Rough figures, taken from calculations and perturbed at random

| Crystal | Symmetry | Case | Method | Remark | Result |
|---|---|---|---|---|---|
| c-silicon | - | Au_Si-H_i pair | approximate HSE06 hybrid DFT | at or just beyond a band edge in HSE06 | charge-state transition level (+2/+1) referenced to the VBM 0.38 eV |
| HfO2 | Pca21 | In on Hf's site | approximate HSE06 hybrid DFT | the host may rearrange around In_Hf(+1) | charge-state transition level (+1/0) referenced to the VBM 0.76 eV |
| wurtzite aluminum nitride | P63mc | Be_Al-Zr_Al pair | approximate HSE06 hybrid DFT | at or just beyond a band edge in HSE06 | charge-state transition level (-1/-2) referenced to the VBM 6.23 eV |
| beta-Ga2O3 | C2/m | Ca on Ga's site next to a vacancy of Ga | approximate HSE06 hybrid DFT | Ca_Ga–v_Ga(-3) may not be converged; Ca_Ga–v_Ga(-4) may not be converged; Ca_Ga–v_Ga can rearrange into a lower defect | charge-state transition level (-3/-4) referenced to the VBM 2.64 eV |
| 4H-SiC | P63mc | P on C's site next to interstitial H | approximate HSE06 hybrid DFT | - | charge-state transition level (+2/0) referenced to the VBM 1.28 eV |
| α-quartz SiO2 | P3221 | Al on Si's site next to interstitial Na | approximate HSE06 hybrid DFT | the host may rearrange around Al_Si–Na_i(-2); some electrons of Al_Si–Na_i(-2) may be the host's own | charge-state transition level (0/-2) referenced to the VBM 7.82 eV |
| rocksalt magnesia | - | Al_Mg-Li_Mg pair | approximate HSE06 hybrid DFT | - | charge-state transition level (+1/0) referenced to the VBM 0 eV |
| tetragonal hafnium orthosilicate | I41/amd | P_Si-Ti_Hf pair | approximate HSE06 hybrid DFT | - | charge-state transition level (-1/-2) referenced to the VBM 5.95 eV |
| baddeleyite (zirconium oxide) | - | N_O-Si_Zr pair | approximate HSE06 hybrid DFT | the host may rearrange around N_O–Si_Zr(+7); N_O–Si_Zr(+7) may not be converged; N_O–Si_Zr(+5) can rearrange into a lower defect; N_O–Si_Zr(+5) may not be converged | charge-state transition level (+7/+5) referenced to the VBM 0.9 eV |